Estimates for ideal, clean interfaces

Crystal  Functional  Remark  Result
Pm-3n Cr3Si(100) on P-421c Pd4S(001)  estimated r2SCAN+rVV10  -  work per unit area to separate the interface into two free surfaces 4.29 J/m²
ZrSi₂(010) (Cmcm)/TiAlN₂(001) (P4/mmm) [rock salt (100)] interface  estimated r2SCAN+rVV10  -  work per unit area to separate the interface into two free surfaces 2.67 J/m²
Na(110) on SrMoO3(110) (cubic perovskite structure)  estimated r2SCAN+rVV10  this method has passed no lab check, and failed one on pairs that react  reversible work per unit area to separate the interface into two free surfaces 0.8 J/m²
MoP(10-11) (P-6m2)/PdCu₃(110) (Pm-3m) interface  estimated r2SCAN+rVV10  -  work per unit area to separate the interface into two free surfaces 3.17 J/m²
P63/mmc K3As(0001) on P-3m1 ZrSe2(0001)  estimated r2SCAN+rVV10  -  work per unit area to separate the interface into two free surfaces 0.61 J/m²
Fm-3m PrH2(111) on Pnma NiGe(101)  estimated r2SCAN+rVV10  -  work per unit area to separate the interface into two free surfaces 2.18 J/m²
Co(111) (Fm-3m)/NbN(10-10) (P-6m2) interface  estimated r2SCAN+rVV10  -  work per unit area to separate the interface into two free surfaces 3.1 J/m²
Ti₂O(0001) (P-3m1)/SrZn₂As₂(10-11) (P-3m1) interface  estimated r2SCAN+rVV10  this method failed a lab check: work of separation  work per unit area to separate the interface into two free surfaces 1.88 J/m²
P4/mbm V3B2(201) on F-43m AlAs(110)  estimated r2SCAN+rVV10  this method failed a lab check: work of separation  work per unit area to separate the interface into two free surfaces 2.47 J/m²
V₂AlC(0001) (P6₃/mmc)/HfO₂(010) (Pbca) interface  estimated r2SCAN+rVV10  this method failed a lab check: work of separation  work per unit area to separate the interface into two free surfaces 2.84 J/m²
PdTe₂(0001) (P-3m1)/RbHoS₂(0001) (R-3m) interface  estimated r2SCAN+rVV10  this method failed a lab check: work of separation  work per unit area to separate the interface into two free surfaces 0.31 J/m²
I4/mmm MoSi2(001) on Pnma Ni2Si(100)  estimated r2SCAN+rVV10  -  work per unit area to separate the interface into two free surfaces 4.33 J/m²
RuO₂(100) (P4₂/mnm)/PrH₂(111) (Fm-3m) interface  estimated r2SCAN+rVV10  -  work per unit area to separate the interface into two free surfaces 3.62 J/m²
TiAl(101) on NaCl(001) (rock salt structure)  estimated r2SCAN+rVV10  this method failed a lab check: a work of adhesion's change between two substrates  reversible work per unit area to separate the interface into two free surfaces 0.35 J/m²
BaS(100) (Fm-3m)/K₂PdCl₄(001) (P4/mmm) interface  estimated r2SCAN+rVV10  -  work per unit area to separate the interface into two free surfaces 0.28 J/m²
P-3m1 SnSe2(0001) on P63mc ZnS(0001)A  estimated r2SCAN+rVV10  -  work per unit area to separate the interface into two free surfaces 0.16 J/m²
NiSi₂(111) (Fm-3m)/Ta₂Ni(110) (I4/mcm) interface  estimated r2SCAN+rVV10  -  work per unit area to separate the interface into two free surfaces 4.51 J/m²
Pm-3m ScPt(110) on R32 Ni3S2(01-12)  estimated r2SCAN+rVV10  -  work per unit area to separate the interface into two free surfaces 2.71 J/m²
PdS(101) (P4₂/m)/Mg₂Ge(110) (Fm-3m) interface  estimated r2SCAN+rVV10  -  work per unit area to separate the interface into two free surfaces 1.68 J/m²
ZrPtGe(001) (Pnma)/AlP(111)A (F-43m) interface  estimated r2SCAN+rVV10  this method failed a lab check: work of separation  work per unit area to separate the interface into two free surfaces 2.59 J/m²
In(110) (I4/mmm)/Cu(110) (Fm-3m) interface  estimated r2SCAN+rVV10  -  work per unit area to separate the interface into two free surfaces 2.22 J/m²
Ti₂GaN(0001) (P6₃/mmc)/La(0001) (P6₃/mmc) interface  estimated r2SCAN+rVV10  -  work per unit area to separate the interface into two free surfaces 2.83 J/m²
Sc-terminated ScB₂(11−21) (aluminium diboride structure)–W(110) interface  estimated r2SCAN+rVV10  this method has passed no lab check, and failed one on pairs that react  reversible work per unit area to separate the interface into two free surfaces 2.86 J/m²
Pm-3m TbMg(110) on Pnma Ca3SiO(100)  estimated r2SCAN+rVV10  this method failed a lab check: work of separation  work per unit area to separate the interface into two free surfaces 1.03 J/m²